# Properties predicted by machine learning (not first-principles results)

melt-quenched amorphous Zn0.09Te0.91 | ML-r2SCAN+rVV10 (remark: a learned potential made the glass) | Young's modulus 20 GPa
amorphous Si65Ca35 oxynitride with 52% N | ML-r2SCAN+rVV10 (remark: a learned potential made the glass) | Young's modulus 120 GPa
melt-quenched amorphous Ga0.53Se0.37S0.1 | ML-r2SCAN+rVV10 (remark: a learned potential made the glass) | Young's modulus 53 GPa
a-Co0.67W0.12Zr0.09B0.12 | ML-DFT (r2SCAN) (remark: a learned potential made the glass; the modulus is about 15% above a fully relaxed glass's) | Young's modulus 168 GPa
melt-quenched amorphous Sn0.71Zn0.25Zr0.04O1.75 | ML-r2SCAN+rVV10 (remark: a learned potential made the glass) | Young's modulus 123 GPa
melt-quenched amorphous zirconium aluminum oxynitride (Al/(Zr+Al) = 0.05, N/(N+O) = 0.07) | ML-r2SCAN+rVV10 (remark: a learned potential made the glass) | Young's modulus 143 GPa
melt-quenched amorphous silicon strontium oxynitride (Sr/(Si+Sr) = 0.09, N/(N+O) = 0.38) | ML-r2SCAN+rVV10 (remark: a learned potential made the glass) | Young's modulus 119 GPa
melt-quenched amorphous As0.25Sb0.49P0.07S0.19 | ML-r2SCAN+rVV10 (remark: a learned potential made the glass) | Young's modulus 30 GPa
a-Fe0.49Co0.33Ge0.18 | ML-DFT (r2SCAN) (remark: a learned potential made the glass; the modulus is about 15% above a fully relaxed glass's) | Young's modulus 140 GPa
amorphous Te57Ta43 oxide | ML-r2SCAN+rVV10 (remark: a learned potential made the glass) | Young's modulus 63 GPa
amorphous Hf63C31H6 at 1.824 g/cm³ | ML-r2SCAN+rVV10 (remark: a learned potential made the glass) | Young's modulus 129 GPa
amorphous Si57Ni18Al14Ge11 oxide | ML-r2SCAN+rVV10 (remark: a learned potential made the glass) | Young's modulus 69 GPa